Estimates for ideal, clean interfaces

ML-predicted r²SCAN+rVV10 predicts that F-43m AlSb(110) on R-3 ZnSnF6(11-20) has a work of separation W$_{sep}$ of 1.09 J/m^2.
ML-predicted r²SCAN+rVV10 gives Pm-3m KTaO3(110) on Pnma SrSnO3(001) a work of separation W$_{sep}$ of 3.02 J/m^2.
ML-predicted r²SCAN+rVV10 predicts that hexagonal CuS(0001)/tetragonal NbPd$_3$(001) has a work of separation W$_{sep}$ of 2.84 J/m^2.
ML-predicted r²SCAN+rVV10 gives Al(111)/Sr-terminated orthorhombic perovskite-type SrSnO$_3$(010) (remark: this method failed a lab check: a work of adhesion's change between two substrates) a work of separation W$_{sep}$ of 1.28 J/m^2.
ML-predicted r²SCAN+rVV10 predicts that Fm-3m Cu(111) on Fddd TiSi2(111) has a work of separation W$_{sep}$ of 2.57 J/m^2.
ML-predicted r²SCAN+rVV10 predicts that hexagonal CuS(0001)/scheelite CaWO$_4$(112) (remark: this method failed a lab check: work of separation) has a work of separation W$_{sep}$ of 0.54 J/m^2.
ML-predicted r²SCAN+rVV10 gives fcc Pd(111)/orthorhombic KO(111) (remark: this method failed a lab check: work of separation) a work of separation W$_{sep}$ of 0.65 J/m^2.
ML-predicted r²SCAN+rVV10 gives I4/mcm W5Si3(110) on Fm-3m Rh(100) a work of separation W$_{sep}$ of 5.36 J/m^2.
ML-predicted r²SCAN+rVV10 gives hexagonal Re(0001)/rhombohedral CdCN$_2$(01-12) (remark: this method failed a lab check: work of separation) a work of separation W$_{sep}$ of 1.32 J/m^2.
ML-predicted r²SCAN+rVV10 predicts that cubic TiW(100) [bcc (100)]/post-perovskite CaPtO$_3$(001) (remark: this method failed a lab check: work of separation) has a work of separation W$_{sep}$ of 4.99 J/m^2.
ML-predicted r²SCAN+rVV10 gives monoclinic Ta$_6$S(001)/tetragonal Ta$_2$B(211) a work of separation W$_{sep}$ of 4.64 J/m^2.
ML-predicted r²SCAN+rVV10 gives tetragonal Pd$_4$Se(100)/fcc Cu(111) a work of separation W$_{sep}$ of 3.36 J/m^2.
ML-predicted r²SCAN+rVV10 gives CuZn(110)/V-terminated A15-type V$_3$Si(111) (remark: this method has passed no lab check, and failed one on pairs that react) a work of separation W$_{sep}$ of 3.61 J/m^2.
ML-predicted r²SCAN+rVV10 predicts that rhombohedral Pt$_2$Te$_3$(0001)/bcc V(110) has a work of separation W$_{sep}$ of 2.2 J/m^2.
ML-predicted r²SCAN+rVV10 predicts that cubic LaS(100)/cubic BaZrO$_3$(100) (remark: this method failed a lab check: work of separation) has a work of separation W$_{sep}$ of 1.7 J/m^2.
ML-predicted r²SCAN+rVV10 gives tetragonal TiSb$_2$(112)/tetragonal SnO$_2$(101) (remark: this method failed a lab check: work of separation) a work of separation W$_{sep}$ of 2.08 J/m^2.
ML-predicted r²SCAN+rVV10 predicts that tetragonal CrO$_2$(100)/tetragonal MoSi$_2$(001) has a work of separation W$_{sep}$ of 2.78 J/m^2.
ML-predicted r²SCAN+rVV10 predicts that Pm-3m TmIn3(111) on Fm-3m Pb(111) has a work of separation W$_{sep}$ of 1.18 J/m^2.
ML-predicted r²SCAN+rVV10 gives cubic TaC(100)/chalcopyrite ZnSnSb$_2$(100) (remark: this method failed a lab check: work of separation) a work of separation W$_{sep}$ of 0.67 J/m^2.
ML-predicted r²SCAN+rVV10 predicts that CrB-type NiB(110)/tetragonal LaCuOS(102) (remark: this method failed a lab check: work of separation) has a work of separation W$_{sep}$ of 1.4 J/m^2.
ML-predicted r²SCAN+rVV10 predicts that hexagonal Hf(10-11)/orthorhombic SrCaSi(001) (remark: this method failed a lab check: work of separation) has a work of separation W$_{sep}$ of 1.84 J/m^2.
ML-predicted r²SCAN+rVV10 predicts that Pm-3m TbMg(110) on P6/mmm YCu5(10-10) has a work of separation W$_{sep}$ of 2.36 J/m^2.
ML-predicted r²SCAN+rVV10 predicts that rhombohedral Tl$_2$O(0001)/tetragonal HfO$_2$(001) has a work of separation W$_{sep}$ of 0.4 J/m^2.
ML-predicted r²SCAN+rVV10 gives orthorhombic Bi$_2$TeO$_6$(110)/tetragonal AgInS$_2$(110) a work of separation W$_{sep}$ of 1 J/m^2.
ML-predicted r²SCAN+rVV10 gives γ′-Cu$_3$Al(001)/hexagonal TiB$_2$(10-11) a work of separation W$_{sep}$ of 3.28 J/m^2.
ML-predicted r²SCAN+rVV10 gives Pnma BaI2(001) on P-6m2 InSe(0001) a work of separation W$_{sep}$ of 0.2 J/m^2.
ML-predicted r²SCAN+rVV10 predicts that P63/mmc Ti3Al(20-21) on Fm-3m PbF2(110) (remark: this method failed a lab check: work of separation) has a work of separation W$_{sep}$ of 1.75 J/m^2.
ML-predicted r²SCAN+rVV10 gives cubic Ir(100)/orthorhombic IrSi(101) a work of separation W$_{sep}$ of 4.77 J/m^2.
ML-predicted r²SCAN+rVV10 predicts that hexagonal NbN(10-10)/chalcopyrite AgInTe$_2$(001) (remark: this method failed a lab check: work of separation) has a work of separation W$_{sep}$ of 0.53 J/m^2.
ML-predicted r²SCAN+rVV10 gives rhombohedral Zr$_3$O(11-23)/cubic TiC(100) a work of separation W$_{sep}$ of 3.78 J/m^2.
ML-predicted r²SCAN+rVV10 gives orthorhombic Y$_4$C$_5$(010)/monoclinic ZrSe$_3$(001) (remark: this method failed a lab check: work of separation) a work of separation W$_{sep}$ of 1.93 J/m^2.
ML-predicted r²SCAN+rVV10 gives cubic LaSn$_3$(100)/hexagonal CaIn$_2$P$_2$(0001) (remark: this method failed a lab check: work of separation) a work of separation W$_{sep}$ of 1.72 J/m^2.